Machine-learning estimates, not calculations

Calculations on P63/mmc Zn(10-10) deposited on C2/m NbTe2(20-1) with estimated r2SCAN+rVV10 yield an ideal work of separation of 0.62 J/m². With estimated r2SCAN+rVV10, we obtain for I4/mcm Cr5B3(112) deposited on Pmmn CuTe(001) an ideal work of separation of 2.37 J/m².